Machine-learning estimates for materials that may not exist (not simulated directly):

When Sc₃MoN₄ (scandium molybdenum nitride) (P2/c) is calculated with ML-r²SCAN, the 13 component of the elastic stiffness tensor in Voigt notation is 128 GPa.
When Hf₄FeAsP₂ (Pm) is calculated with ML-r²SCAN, the 13 component of the elastic stiffness tensor in Voigt notation is 89 GPa.
When Hf₂AlSi₂ (hafnium aluminum silicide) (C2/m) is calculated with ML-r²SCAN, the 13 component of the elastic stiffness tensor in Voigt notation is 83 GPa.
We ran ML-r2SCAN+rVV10 on C₇H₁₁NO₃S (Cc) and found that its 13 component of the elastic stiffness tensor in Voigt notation is 10 GPa.
We ran ML-r²SCAN on Nb₆N₂Ge (P6̄2m) and found that its 13 component of the elastic stiffness tensor in Voigt notation is 177 GPa.
When Y₅PSe₄ (C2/m) is calculated with ML-r2SCAN+rVV10, the 13 component of the elastic stiffness tensor in Voigt notation is 57 GPa.
When Mn₃Nb₁₂GaFeRu₁₅ (R3̄m) is calculated with ML-r²SCAN, the 13 component of the elastic stiffness tensor in Voigt notation is 165 GPa.
When Ta4CrSi3 (I4/mcm) is calculated with ML-r²SCAN, the 13 component of the elastic stiffness tensor in Voigt notation is 101 GPa.
When ThCrSe₃ (thorium chromium selenide) (R3̄) is calculated with ML-r2SCAN+rVV10, the 13 component of the elastic stiffness tensor in Voigt notation is 52 GPa.
We ran ML-r2SCAN+rVV10 on As₈H₅Mn₂NO₈ (P2₁/m) and found that its 13 component of the elastic stiffness tensor in Voigt notation is 17 GPa.
We ran ML-r²SCAN on Au2Cu4AlSi (P-3m1) and found that its 13 component of the elastic stiffness tensor in Voigt notation is 103 GPa.
When intermetallic Ba₃Mg₄In₂ (C2/m) is calculated with ML-r²SCAN, the 13 component of the elastic stiffness tensor in Voigt notation is 13 GPa.